BaTi3Ge2 (space group #148) was studied in ML-PBEsol, where its E_form equals -0.44 eV/atom.
Cs4In2S5 (space group #2) was studied in ML-r2SCAN and r2SCAN+rVV10, where its ε∞ equals 3.77.
The (1 1 -2) facet of Y3Zn5GeRh2Au12 (space group #12) was studied in ML-r²SCAN, where its E_vac − EF equals 4.35 eV.
Within ML-r2SCAN+rVV10, RuAl(110) deposited on cuprite-type Cu2O(111) (remark: this method failed a lab check) is found to have a work of separation of 2.57 J/m^2.
the junction between In0.5625Al0.4375As0.5Sb0.5 and Ga0.8125In0.1875Sb, pseudomorphic on In0.125Al0.875Sb(001) was studied in ML-HSE06 + spin-orbit coupling (remark: this method failed a lab check), where its CBO (In0.1875Ga0.8125Sb − In0.5625Al0.4375As0.5Sb0.5) equals -0.04 eV.
Within ML-r²SCAN, AlCd2In5As2Se3S4 (space group #2) (temperature: 300) is found to have a κL (avg., isotopically pure, 300 K, r2SCAN-BTE) of 2.79 W/(m K).
Within ML-HSE06 + spin-orbit coupling, the junction between AlSb0.875As0.125 and In0.75Ga0.25As0.4375Sb0.5625, pseudomorphic on GaSb(001) (remark: this method failed a lab check) is found to have a VBO (AlAs0.125Sb0.875 − In0.75Ga0.25As0.4375Sb0.5625) of -0.37 eV.
Within ML-r2SCAN+U, AgFe3(SO4)2(OH)6 (space group R-3m) (at 300 K) is found to have a lattice thermal conductivity κ_pure of isotopically pure material of 1.47 W/(m K).
The (0 1 0) facet of Tb2Er2CrWO12 (space group #7) was studied in ML-r2SCAN+U+rVV10 (remark: 4f levels left out), where its ionisation energy equals 6.82 eV.
IrSbSe (space group P-3m1) was studied in ML-r2SCAN+rVV10, where its bulk elastic modulus equals 126 GPa.
Within ML-r2SCAN+rVV10, I-42d ZnSnP2(110) on I-42m Cu2ZnGeS4(001) (remark: this method failed a lab check) is found to have a work of separation of 0.68 J/m^2.
Be2Zn3Sn3MoO11 (space group #1) was studied in ML-DD-RSH-CAM with spin-orbit coupling, where its estimated Eg equals 3.04 eV.
Within ML-HSE06 + spin-orbit coupling, In0.875Al0.125As/In0.4375Ga0.5625As on InP(001) (remark: this method failed a lab check) is found to have a VBO (In0.875Al0.125As − In0.4375Ga0.5625As) of 0.02 eV.
Within ML-rev-vdW-DF2, LaYBi2F12 (space group #225) is found to have an E_form of -3.29 eV/atom.
Ba8RhMn2O14 (space group #5) was studied in ML-r2SCAN and HSE06, where its ε∞ equals 4.66.
the Cl impurity in Mo at T = 900 K was studied in ML-r²SCAN, where its free energy of solute segregation to grain boundaries equals -2.19 eV.
The (110) surface of Y8CuSe7 (space group Fm-3m) was studied in ML-r²SCAN, where its r²SCAN adsorption energy of H equals -0.76 eV.
Within ML-r²SCAN, amorphous Al2O3-TiO2-Nb2O5 (33.3 mol% TiO2 and 8.3 mol% Nb2O5, balance Al2O3) (remark: a learned potential made the glass) is found to have a static k value of 13.2.
Within ML-r²SCAN, LiScAs2O7 (space group #5) is found to have an ε∞ of 3.23.
the junction between Ge0.28125Si0.71875 and Ge, pseudomorphic on GaAs(001) was studied in ML-HSE06 + spin-orbit coupling (remark: this method failed a lab check), where its VBO (Si0.71875Ge0.28125 − Ge) equals -0.47 eV.
the junction between Ga0.375In0.625Sb and In0.4375Al0.5Ga0.0625Sb, pseudomorphic on In0.75Al0.25Sb(110) was studied in ML-HSE06 + spin-orbit coupling (remark: this method failed a lab check), where its CBO (In0.4375Al0.5Ga0.0625Sb − In0.625Ga0.375Sb) equals 0.52 eV.
K3YU2Se6 (space group #12) was studied in ML-r2SCAN+rVV10, where its effective mass of electrons equals 0.43 m_e.
amorphous Co64Na17Zr19 was studied in ML-r²SCAN (remark: a learned potential made the glass; the modulus is about 15% above a fully relaxed glass's), where its elastic modulus equals 73 GPa.
Within ML-r2SCAN+rVV10, C8H12N2ScO4S (space group #26) is found to have an effective mass of electrons of 9.6 m_e.
Cs4BeSn2PbF12 (space group #1) was studied in ML-r²SCAN, where its mh* equals 3.01 m_e.
Within ML-r²SCAN, Sc5NbTi6 (space group #143) is found to have a bulk elastic modulus of 80 GPa.
the Zr2Si–CdTe(110) interface was studied in ML-r²SCAN, where its interfacial energy equals 0.67 J/m^2.
Within ML-r2SCAN with HSE06's shift, amorphous S56Sn14Zr30 (remark: a learned potential made the glass; this method failed a lab check) is found to have an estimated Tauc-plot optical bandgap of 1.96 eV.
ordered Rb1.5K0.5Po (space group #115) was studied in ML-r2SCAN+rVV10, where its mh* equals 5.6 m_e.
amorphous As45Ge18Se37 was studied in ML-r2SCAN with HSE06's shift (remark: a learned potential made the glass; this method failed a lab check), where its estimated Tauc-plot optical bandgap equals 1.18 eV.
Within ML-r2SCAN+rVV10, the (02-21) surface of CaLa (space group R-3m) is found to have an E_vac − EF of 2.94 eV.
SiSnTeS3 (space group #5) was studied in ML-r2SCAN+rVV10, where its E_form equals -0.46 eV/atom.